Estimates, from a fitted model

ML-estimated zero-frequency dielectric constant
Ca2CuMoO6, 20.4
CdClI, 9.4
CdCl (cadmium monochloride) (F-43m), 12.8
PbZr0.35Ti0.65O3, 279
Ga9Fe2Bi3S20, 14.8
CoNi0.1Cu0.9O2, 11.7
SmMnAsS, 17.8
CoCl (cobalt monochloride), 6.9